# Properties predicted by machine learning for real and hypothetical materials (not first-principles results)

According to ML-r2SCAN meta-GGA, Mg2Ga3Sn [R-3m] has an elastic constant (C44) of 8.3 GPa. At the ML-r2SCAN meta-GGA level, Be2Al3Ni6B [P4/mmm] shows an elastic constant (C44) of 126.0 GPa. According to ML-r2SCAN meta-GGA, CSn6Ti10 [P-31m] has an elastic constant (C44) of 63.1 GPa. According to ML-r2SCAN+U, CaMn2O3(O2) [Pc] has an elastic constant (C44) of 83.1 GPa. According to ML-r2SCAN+rVV10, S4SnSr2 [I-4] has an elastic constant (C44) of 15.5 GPa. At the ML-r2SCAN+U level, O12SiTi7 [I41/acd] shows an elastic constant (C44) of 78.7 GPa. At the ML-r2SCAN+U level, CoO8PaSr4 [Cmmm] shows an elastic constant (C44) of 53.3 GPa. At the ML-r2SCAN meta-GGA level, IrSi6 [Cmcm] shows an elastic constant (C44) of 69.6 GPa. According to ML-r2SCAN+rVV10, PtSb2Sr [Cmcm] has an elastic constant (C44) of 22.6 GPa. At the ML-r2SCAN meta-GGA level, ordered Zr0.5Ti0.5 [Cmmm] shows an elastic constant (C44) of 37.7 GPa. According to ML-r2SCAN+rVV10, Al2N4NaTa [R-3m] has an elastic constant (C44) of 50.4 GPa. According to ML-r2SCAN+U, Zn2CrRu3O8 [R-3] has an elastic constant (C44) of 62.2 GPa.